Output of a DFT surrogate for possibly hypothetical materials.

| crystal | symmetry | method | density [g/cm³] |
|---|---|---|---|
| Y3Sc6Ti2V | P4/m | ML-DFT (r2SCAN) | 3.83 |
| KSr6Ta5O7 | Pnma | ML-r2SCAN+rVV10 | 7.15 |
| YTiSi | I4/mmm | ML-DFT (r2SCAN) | 4.38 |
| Bi2GaAs5 | P21/c | ML-r2SCAN+rVV10 | 6.71 |
| Ra2PO2N2H | Cmc21 | ML-r2SCAN+U+rVV10 | 7.16 |
| PdCrF5 | C2/c | ML-DFT (r2SCAN) | 4.51 |
| Ni3BiAs | P63/mmc | ML-r2SCAN+rVV10 | 10.1 |
| Au4CuGaSe4 | I222 | ML-r2SCAN+rVV10 | 9.1 |